Approximate values from a learned model for possibly hypothetical materials (not calculations)

When the MgS0.125Te0.875/In0.5625Ga0.4375As0.875P0.125 heterojunction, pseudomorphic on InP(001) is calculated with ML-HSE06 + SOC, the estimated energy gap of In0.5625Ga0.4375As0.875P0.125 is 0.72 eV. We ran ML-r²SCAN on tetragonal InSbO4 in I41md, No. 109 and found that its phonon contribution to the Helmholtz free energy (T = 50 K) is 69.9 meV/atom. We ran ML-r²SCAN on orthorhombic La2Al3Cu in Pmm2, No. 25 and found that its ratio of absorption cross-section to particle volume for a small sphere suspended in water at wavelengths of 700 to 1350 nm is 6.77 μm²/μm³. When orthorhombic ScVB3 in Cmcm, No. 63 is calculated with ML-r²SCAN, the elastic tensor component C13 is 95 GPa. We ran ML-r2SCAN+rVV10 on Ba2SnO4 (001) covered by Ar (100) and found that its interface dipole (ID) is -0.18 eV. When melt-quenched amorphous Si35.6La1.1O44.3N19 is calculated with ML-r2SCAN+rVV10 (remark: a learned potential made the glass), the average bond distance is 1.708 Å. We ran ML-r2SCAN+U on orthorhombic Sr2MnO3 in Immm, No. 71 and found that its average phonon frequency is 241 cm^-1. When Hf6NiAs2 in P-62m is calculated with ML-r²SCAN, the estimated SOC-corrected band gap is 0.00 eV.